Task: estimate the ML-r2SCAN+rVV10 result for a rhombohedral GeTe(11-20)/hexagonal YCuO2(11-20) stack (remark: this method failed a lab check).
Answer: interface separation energy 0.80 J/m2

Q: What does ML-r2SCAN+rVV10 give for non-crystalline Sc–Si–Hf–O (14.3 at.% Sc, 12.1 at.% Si, 9.3 at.% Hf and 64.3 at.% O) (remark: a learned potential made the glass)?
A: The mass density ρm is 4.82 g/cm^3.

Q: What does ML-r2SCAN give for Ca3Ga8OsO16 [P1]?
A: The heat of formation is -2.20 eV per atom.

Task: estimate the ML-GW (G0W0 from r2SCAN) result for SmSc2N3 [P-3m1] (remark: 4f levels left out).
Answer: estimated Eg 0.81 eV

Task: estimate the ML model of a learned potential result for non-crystalline Al–Y–Ta–O (17.8 at.% Al, 11.9 at.% Y, 7.4 at.% Ta and 63 at.% O).
Answer: ρ_mass 5.07 g/cm^3

Q: What does ML-r2SCAN+rVV10 give for the monoclinic C5Cr8OSe2F4(11-2) surface [C2/c]?
A: The specific surface energy is 0.90 J/m2.

Task: estimate the ML model of a learned potential result for amorphous Mg48Al34La18 oxide.
Answer: ρ_mass 3.80 g/cm^3

Task: estimate the ML-r2SCAN result for Ag4MnAs2S7 [Cc] (at 300 K).
Answer: isotope-pure lattice thermal conductivity (LTC) 0.42 W/m-K